Estimated by a model fitted to DFT

Formula & Theory & Ideal work of separation (W$_{sep}$) [J m⁻²] \\
\hline
YScO$_3$ (001) covered by CaZrO$_3$ (100) & ML-r2SCAN+rVV10 & 3.16 \\